These calculated values have been blurred a little, so none is exact

When Si at a Hf site next to a Ta atom occupying a Hf site in monoclinic HfO2 (P21/c) is calculated with approximate HSE06, the binding energy of the +1 complex is 0.51 eV.